Properties predicted by machine learning for possibly hypothetical materials (not first-principles results).

We ran ML-r2SCAN on Bi2RuFe (P4/mmm) and found that its magnetisation is 0.00 T.

We ran ML-r2SCAN on CdRu2O5 (P21/c) and found that its size of the spin polarisation at Fermi level is 1 %.

When LuNaPo₂ (R3̄m, #166) is calculated with ML-r2SCAN, the r2SCAN gap without the coupling is 1.3 eV.

We ran ML-r2SCAN on Ag₂Pd₅W (I4/mmm, #139) and found that its colour CIELAB (L*) is 84.

When Sc₁₅GdO₂₄ (C2, #5) is calculated with ML-r2SCAN, the zero point energy is 69 meV/atom.

We ran ML-r2SCAN on Ir₁₅Ga₁₂VZr₂ (P1, #1) and found that its bulk over shear modulus is 2.6.

We ran ML-r2SCAN shifted to the HSE06 gap on AgCu₂InEr₂Se₅ (P1̄, #2) and found that its birefringence at long wavelengths is 0.14.

When Cu₃Hf₂Ac₁₆Li₃O₃₄ (I4mm, #107) is calculated with ML-r2SCAN, the ionic permittivity is 23.

When Zn₃Co₃As₄O₁₆ (P2₁/c, #14) is calculated with ML-r2SCAN+U shifted to the HSE06 gap, the Abbe number is 37.

When YGa3 (I4/mmm) is calculated with ML-r2SCAN, the bulk over shear modulus is 1.6.

We ran ML-r2SCAN+rVV10 on Sr2GaInSe5 (Cmc21) (at 300 K) and found that its lattice thermal conductivity in 100 nm grains is 0.8 W/(m K).

We ran ML-r2SCAN with spin–orbit coupling on Au₂SrF₈ (Pnnm, #58) and found that its conduction spin splitting coefficient α is 0.000 eV Å.

When PtZrS₃ (P2₁/m, #11) is calculated with ML-r2SCAN, the Poisson ratio is 0.31.

We ran ML-r2SCAN on Y2V4Bi3N3 (C2/c) and found that its resistivity times mean free path is 34 ×10⁻¹⁶ Ω m².

We ran ML-r2SCAN on LaSe₆Sn₆ (P6/mmm, #191) and found that its resistivity times mean free path along best axis is 33 ×10⁻¹⁶ Ω m².

When ordered Sr₃Mg₂Te₄.₅Se₀.₅ (P3m1, #156) (at 300 K) is calculated with ML-r2SCAN+rVV10, the median free path (heat carriers) is 22 nm.